Estimates for ideal, clean interfaces

crystal, functional, remark, work of separation [J/m²]
Lu(0001)/CaSO₄(100) junction, estimated r2SCAN+rVV10, this method failed a lab check: work of separation, 1.14
ScB₁₂(110)/InSb(110) junction, estimated r2SCAN+rVV10, this method failed a lab check: work of separation, 1.58
CaPtO₃(010)/TeO₂(100) junction, estimated r2SCAN+rVV10, -, 2.32
Pm-3m YZn(111) on Pm-3m PdCu3(100), estimated r2SCAN+rVV10, -, 3.25
Rh₂P(111)/CuS(0001) junction, estimated r2SCAN+rVV10, -, 2.18
Rb₂HgO₂(101)/ZnSb(001) junction, estimated r2SCAN+rVV10, -, 0.26
Fm-3m YH2(110) on C2/m Ni3Sn4(001), estimated r2SCAN+rVV10, -, 1.78
Pd₂B(101)/Ca₂PI(101̄4) junction, estimated r2SCAN+rVV10, this method failed a lab check: work of separation, 1.31